Task: estimate the ML-HSE06 result for LaScO3 [No. 127].
Answer: predicted E_g 5.42 eV

Q: What does ML-HSE06 give for Zn16Ta7SbN24 [Pm]?
A: The predicted E_g is 3.33 eV.

Q: What does ML-HSE06 give for Cs2NpBr2Te4 [No. 14]?
A: The predicted E_g is 1.14 eV.

Task: estimate the ML-HSE06 result for C17H13IClTaO [No. 2].
Answer: predicted E_g 2.95 eV

Q: What does ML-HSE06 give for Ba2CuAsPO8 [No. 12]?
A: The predicted E_g is 4.12 eV.

Task: estimate the ML-HSE06 result for Rb3CaMg2F9 [No. 164].
Answer: predicted E_g 9.34 eV

Task: estimate the ML-DD-RSH-CAM with spin-orbit coupling result for KNaSmGdTi2O8 [P-1] (remark: 4f levels left out).
Answer: predicted E_g 6.23 eV

Q: What does ML-HSE06 give for K2Ta5SnHgTe2Se10 [I-4]?
A: The predicted E_g is 0.06 eV.

Q: What does ML-HSE06 with spin-orbit coupling give for Au3VTe4 [No. 215]?
A: The predicted E_g is 1.00 eV.

Task: estimate the ML-HSE06 result for Ba2AlC6 [R-3m].
Answer: predicted E_g 0.00 eV

Task: estimate the ML-HSE06 result for Hg2MoO5 [C2/c].
Answer: predicted E_g 3.04 eV

Q: What does ML-HSE06+D3 give for RbZn2AlS4 [No. 46]?
A: The predicted E_g is 4.04 eV.

Task: estimate the ML-HSE06 result for KEuPO4 [No. 62].
Answer: predicted E_g 3.23 eV

Task: estimate the ML-HSE06 result for YHf2VO8 [No. 4].
Answer: predicted E_g 3.45 eV

Q: What does an ML model of an optimally tuned hybrid with spin-orbit coupling give for ordered ZnTe0.5Se0.5 [No. 115]?
A: The predicted E_g is 2.17 eV.

Q: What does ML-GW (G₀W₀@r2SCAN) give for Li3MoTe2S2 [No. 35]?
A: The predicted E_g is 1.48 eV.